Estimates, from a fitted model

Columns: ML-estimated melting point [kelvin]; ML-estimated volume per atom [Å³ per atom]; ML-estimated highest optical phonon frequency [THz]
Ho3Er5Te12 | 1726, 32, 4.96
Rb3SmCl6 | 1065, 36, 7.68
MnInGaSe₄ | 1229, 26, 7.44
K₃PrBr₆ | 914, 36, 5.50
Ta₂V | 2543, 16.8, 8.42
Ge₂H₂O₃ | 503, 13.3, 63.6
Te2In | 879, 33, 5.17
In3Nb2Br19 | 547, 32, 8.63
Ag₀.₆Te₀.₄ | 964, 24, 5.09
Y₂HoPd | 1264, 27, 4.62
LuPd₂N | 1759, 14.2, 13.2
AuTaS₄ | 1180, 21, 13.3
tetragonal LuPSe₄ (space group No. 141) | 1233, 26, 13.2
cubic Cu₀.₇Ag₀.₃In₅O₈ (space group No. 227) | 1742, 13.0, 20.4
Li4Dy2ZrO7 | 1973, 11.5, 20.7
In2Rh3Se2 | 1282, 18.6, 8.16
La₄CdCu₁₅ | 1153, 17.1, 6.62
Cs3TbI6 | 992, 51, 4.24
TlBi(GeSe₃)₂ | 882, 27, 9.08
Ba0.49Sr0.51F2 | 1536, 17.9, 9.24
Rb₃P | 873, 41, 4.59
SrMoSeF12 | 472, 15.1, 24.2
NaYZnTe₃ | 1251, 30, 5.98
K₂LuNbO₅ | 1790, 15.7, 24.9
TaVCd₂Fe₂O₁₀ | 1439, 12.7, 26.0
FeI₃ | 619, 36, 6.41
K₅AlS₄ | 1171, 28, 13.2
BePt | 2059, 11.3, 14.7
Pr₂GeF₂ | 1703, 21, 9.04
FeGa2 | 1054, 13.7, 8.55
Al₂Sb₇Mo₃ | 1301, 22, 9.84
MoSe3 | 1093, 22, 10.8